Properties predicted by machine learning for known or invented materials (not simulated directly).

When Sb2CoSn in I4/mmm, No. 139 is calculated with ML-PBEsol, the room-temperature resistivity is 25.3 uOhm cm.

We ran ML-PBEsol on MgY3H4Co2 in R-3m, No. 166 and found that its room-temperature resistivity is 59 uOhm cm.

When Cu18Si5Ge5S12 in P-31m is calculated with ML-r²SCAN, the room-temperature resistivity is 53 uOhm cm.

We ran ML-r²SCAN on Rb2Ir3Te6 in C2/m, No. 12 and found that its room-temperature resistivity is 220 uOhm cm.

We ran ML-r²SCAN on Fe5Al6Si2 in I-43m, No. 217 and found that its room-temperature resistivity is 120 uOhm cm.

We ran ML-r²SCAN on V2N in Fd-3m, No. 227 and found that its room-temperature resistivity is 41.9 uOhm cm.

When ZnMnSn in P4/nmm, No. 129 is calculated with ML-PBEsol, the room-temperature resistivity is 48 uOhm cm.

When Ca3AlNi2Pt3Au3 in Pmmn, No. 59 is calculated with ML-r²SCAN, the room-temperature resistivity is 20.8 uOhm cm.

We ran ML-r²SCAN on V2Pd9Ga in P4/mmm, No. 123 and found that its room-temperature resistivity is 40.9 uOhm cm.

We ran ML-PBEsol+SOC on HfTaGa6 in P4/mmm, No. 123 and found that its room-temperature resistivity is 21.5 uOhm cm.

We ran ML-r²SCAN on Nb3TlB in Pm-3m, No. 221 and found that its room-temperature resistivity is 48 uOhm cm.

When CuPtSn in I4/mmm, No. 139 is calculated with ML-r²SCAN, the room-temperature resistivity is 9.2 uOhm cm.

We ran ML-PBEsol+SOC on Sc18CdNi6Hg2 in Immm and found that its room-temperature resistivity is 220 uOhm cm.

We ran ML-r²SCAN on ScZrGe in P4/nmm, No. 129 and found that its room-temperature resistivity is 43.8 uOhm cm.

We ran ML-r²SCAN on Dy3AuAl3Ge2 in P-62m, No. 189 and found that its room-temperature resistivity is 51 uOhm cm.

When ScNiGe in Pm-3m, No. 221 is calculated with ML-PBEsol, the room-temperature resistivity is 27.7 uOhm cm.

We ran ML-PBEsol on Sc6C2O2N in C2/m, No. 12 and found that its room-temperature resistivity is 19.3 uOhm cm.

We ran ML-r²SCAN on CaIr2P in I4_1/amd, No. 141 and found that its room-temperature resistivity is 65 uOhm cm.

We ran ML-r²SCAN on Nb3Te4 in P6_3/m, No. 176 and found that its room-temperature resistivity is 329 uOhm cm.

We ran ML-r²SCAN on CaCu5-type YbNi5 and found that its room-temperature resistivity is 10.4 uOhm cm.

We ran ML-r²SCAN on Li4Sr in P6_3/mmc, No. 194 and found that its room-temperature resistivity is 19.9 uOhm cm.

We ran ML-r²SCAN on Zn5Ga5Co4Ni6 in P3m1 and found that its room-temperature resistivity is 13.7 uOhm cm.

We ran ML-PBEsol+SOC on Au2Sb in P2_1/m, No. 11 and found that its room-temperature resistivity is 28.5 uOhm cm.

When PPt2 in Cmcm is calculated with ML-PBEsol+SOC, the room-temperature resistivity is 37.5 uOhm cm.

When PrRu3B2 in P6/mmm, No. 191 is calculated with ML-PBEsol, the room-temperature resistivity is 32.0 uOhm cm.

When GaThO in R-3m, No. 166 is calculated with ML-r²SCAN, the room-temperature resistivity is 66 uOhm cm.

We ran ML-r²SCAN on NiCdZn in Pnnm and found that its room-temperature resistivity is 8.3 uOhm cm.

When SrGe13 in Fm-3c, No. 226 is calculated with ML-r²SCAN, the room-temperature resistivity is 65 uOhm cm.

We ran ML-r²SCAN on ScIn2 in I4/mmm, No. 139 and found that its room-temperature resistivity is 15.6 uOhm cm.

When Sc2B3C in I-4, No. 82 is calculated with ML-r²SCAN, the room-temperature resistivity is 21.5 uOhm cm.

We ran ML-PBEsol+SOC on Sr4CuAu3 in Pmm2 and found that its room-temperature resistivity is 20.5 uOhm cm.

We ran ML-r²SCAN on MgFe10HgAs12 in Amm2, No. 38 and found that its room-temperature resistivity is 121 uOhm cm.